A fitted model's guesses for real and hypothetical materials (not calculations)

1. tetragonal Cu₂HgSiTe₄(001) on a cubic ZnGa₂O₄(100) substrate: ML-r2SCAN+rVV10 with HSE06 band edges conduction-band offset (Cu₂HgSiTe₄ minus ZnGa₂O₄) -0.37 eV
2. cubic AlP(110) on a tetragonal Si₃Ge(112) [diamond structure (110)] substrate: ML-r2SCAN+rVV10 with HSE06 band edges conduction-band offset (AlP minus Si₃Ge) 0.16 eV
3. orthorhombic Al₄CO₄(010) on a trigonal ThCu₂P₂(0001) substrate: ML-r2SCAN+rVV10 with HSE06 band edges conduction-band offset (Al₄CO₄ minus ThCu₂P₂) 1.56 eV
4. cubic KBr(110) on a half-Heusler YPtSb(110) substrate: ML-r2SCAN+rVV10 with HSE06 band edges conduction-band offset (KBr minus YPtSb) 0.37 eV
5. cubic GaAs(100) on a monoclinic Ba₂ZnO₃(001) substrate: ML-r2SCAN+rVV10 with HSE06 band edges conduction-band offset (GaAs minus Ba₂ZnO₃) -0.58 eV
6. Fm-3m AgBr(111) on Fm-3m CrN(100): ML-r2SCAN+rVV10 with HSE06 band edges conduction-band offset (AgBr minus CrN) -0.31 eV
7. Fm-3m CaO(100) on C2/c SrSiO3(10-1): ML-r2SCAN+rVV10 with HSE06 band edges conduction-band offset (CaO minus SrSiO₃) 0.97 eV
8. tetragonal ZnGeP₂(110) on a cubic MgSe(100) substrate: ML-r2SCAN+rVV10 with HSE06 band edges conduction-band offset (ZnGeP₂ minus MgSe) 0.14 eV
9. R-3m CaCN2(11-20) on C2/c Nb2O5(100): ML-r2SCAN+rVV10 with HSE06 band edges conduction-band offset (CaCN₂ minus Nb₂O₅) 2.73 eV
10. Fm-3m Mg2Sn(111) on Ibam SiSe2(010), fit 2: ML-r2SCAN+rVV10 with HSE06 band edges conduction-band offset (Mg₂Sn minus SiSe₂) 0.08 eV
11. cubic BaF₂(111) on a tetragonal CuInS₂(110) substrate: ML-r2SCAN+rVV10 with HSE06 band edges conduction-band offset (BaF₂ minus CuInS₂) 3.18 eV
12. R-3m MgCN2(01-12) on C2/c GdNbO4(010): ML-r2SCAN+rVV10 with HSE06 band edges (remark: 4f levels left out) conduction-band offset (MgCN₂ minus GdNbO₄) 1.82 eV
13. R-3 CrCl3(0001) on Pca21 ZrO2(100): ML-r2SCAN+rVV10 with HSE06 band edges conduction-band offset (CrCl₃ minus ZrO₂) -1.75 eV
14. tetragonal Sr₂TiO₄(001) on a low-BaSi₂O₅(100) substrate: ML-r2SCAN+rVV10 with HSE06 band edges conduction-band offset (Sr₂TiO₄ minus BaSi₂O₅) -1.39 eV
15. zircon-type YVO₄(110) on a monoclinic Al₂O₃(100) substrate: ML-r2SCAN+rVV10 with HSE06 band edges conduction-band offset (YVO₄ minus Al₂O₃) -3.31 eV
16. hexagonal MoTe₂(0001) on a rhombohedral RbSmSe₂(0001) substrate: ML-r2SCAN+rVV10 with HSE06 band edges (remark: 4f levels left out) conduction-band offset (MoTe₂ minus RbSmSe₂) -2.20 eV